Output of a DFT surrogate for materials that may not exist (not simulated directly).

Calculations on SrMgAsH (P3m1) with ML-r2SCAN shifted to the HSE06 gap yield an optical absorption edge at 10 μm⁻¹ (direct transitions only) of 3.31 eV.

With ML-r2SCAN+U+rVV10, we obtain for Ce$_{7}$TiTl$_{7}$VGe$_{7}$Cl$_{48}$ (P312) an electron density-of-states effective mass of 12.6 m_0.

Calculations on ordered In$_{0.5}$Al$_{0.5}$Cl$_{2}$ (C2/c) with ML-r2SCAN+rVV10 yield a magnetic moment per atom of 0.000 μB per atom.

Calculations on BiAu$_{2}$Ag (Cmcm) with ML-r2SCAN meta-GGA yield a L* (CIELAB colour) of 85.2.

Calculations on ZnP$_{4}$O$_{6}$Br$_{10}$ (P-1) with ML-r2SCAN+rVV10 yield an estimated a$_{V}$ (lowest direct gap) of 0.20 eV.

Calculations on Ba$_{2}$NiPt$_{6}$ (P-3m1) with ML-r2SCAN meta-GGA yield a L* (CIELAB colour) of 78.5.

With ML-r2SCAN meta-GGA, we obtain for MgBeSe2 (Cm) an ω$_{max}$ of 524 cm⁻¹.

With ML-r2SCAN meta-GGA, we obtain for ScTi$_{4}$V$_{5}$Mo (Imm2) an unscreened plasma energy (minimum over polarisation directions) of 1.78 eV.

With ML-HSE06 hybrid DFT, we obtain for Al-site Ge in ordered Al$_{0.125}$Ga$_{0.875}$N (Cm) (remark: further charges may be stable) a transition level ε(+/0) measured down from the CBM of 0.00 eV.

Calculations on Mg$_{3}$Si$_{5}$As$_{6}$ (R3) with ML-r2SCAN meta-GGA yield an effective electron mass in the c direction of 0.53 m_0.

Calculations on orthorhombic AuSn$_{4}$ (110) on top of cubic LaAlO$_{3}$ (110) with ML-r2SCAN+rVV10 yield a potential step due to the interface dipole of 0.47 eV.

With ML-r2SCAN meta-GGA, we obtain for ordered Nb$_{3}$Zn$_{0.25}$Mg$_{0.75}$ (R-3m) an intensity reflection coefficient at 450 nm of 57.7 %.